Estimated by a model fitted to DFT

Compound, Method, Remark, Work of separation W_sep [J/m²]
TiC (110) (rock salt type) with a CoAl (110) overlayer, ML-predicted r2SCAN+rVV10, "this method has passed no lab check, and failed one on pairs that react", 4.1
Fm-3m Au (111)/Fd-3m ZnGa2O4 (111) stack, ML-predicted r2SCAN+rVV10, this method failed a lab check: work of separation, 1.7
P6222 NbSi2 (0001)/P63/mcm Y5Si3 (10-10) stack, ML-predicted r2SCAN+rVV10, -, 3
Im-3m Fe (111)/Pnnm Zr2Se (010) stack, ML-predicted r2SCAN+rVV10, -, 3.6
Pm-3m BaNbO3 (100)/Fm-3m La (110) stack, ML-predicted r2SCAN+rVV10, -, 2.5
Pmmn Cu3Ge (001)/Pm-3m Mg3NF3 (100) stack, ML-predicted r2SCAN+rVV10, this method failed a lab check: work of separation, 1.2
P6/mmm LaCu2 (0001)/F-43m GaP (111)B stack, ML-predicted r2SCAN+rVV10, this method failed a lab check: work of separation, 2.3
Pm-3m VRh3 (100)/Fm-3m Rh2P (110) stack, ML-predicted r2SCAN+rVV10, -, 4.6
LiNbO3 (11−20) (lithium niobate type) with a Sr (001) overlayer, ML-predicted r2SCAN+rVV10, this method failed a lab check: a work of adhesion's change between two substrates, 1.5
Fd-3m LaRu2 (100)/Fd-3m TiW (111) [bcc (111)] stack, ML-predicted r2SCAN+rVV10, -, 4.7
P63/mmc NiAs (10-11)/P63/mmc Nb2GaC (0001) stack, ML-predicted r2SCAN+rVV10, -, 4.2
F-43m LiAlSi (100)/P4/nmm BaZrN2 (001) stack, ML-predicted r2SCAN+rVV10, -, 2
Li2O (111) (antifluorite type) with a CuPd (110) overlayer, ML-predicted r2SCAN+rVV10, this method failed a lab check: a work of adhesion's change between two substrates, 0.9
Pm-3m NbO(100) on Pm-3m MgAg(100), ML-predicted r2SCAN+rVV10, -, 2.2
P42/mnm GeO2 (100)/P4/nmm SnO (001) stack, ML-predicted r2SCAN+rVV10, -, 0.2
Cmcm YGe (111)/Fm-3m Pb (111) stack, ML-predicted r2SCAN+rVV10, -, 1.2
P-421m AgYTe2 (101)/Cmcm KCuO2 (010) stack, ML-predicted r2SCAN+rVV10, -, 0.2
R-3m Ti5Al2C3(0001) on R-3m CsICl2(01-12), ML-predicted r2SCAN+rVV10, this method failed a lab check: work of separation, 3.2
Pm-3m TmTl (100)/Fd-3m MgSc2S4 (100) stack, ML-predicted r2SCAN+rVV10, this method failed a lab check: work of separation, 2.1
Pm-3m ScPd3 (100)/Pnma SrSnO3 (010) stack, ML-predicted r2SCAN+rVV10, this method failed a lab check: work of separation, 3.3
Pnma NiSi (111)/P-3m1 SrMg2As2 (0001) stack, ML-predicted r2SCAN+rVV10, this method failed a lab check: work of separation, 1.8
Fm-3m HfN (100)/C2/c GdNbO4 (110) stack, ML-predicted r2SCAN+rVV10, this method failed a lab check: work of separation, 1.6
Fm-3m KI (100)/Fm-3m PbTe (100) stack, ML-predicted r2SCAN+rVV10, -, 0.2
R-3 ZnSnF6(01-12) on P63/mmc MoSe2(0001), ML-predicted r2SCAN+rVV10, -, 0.2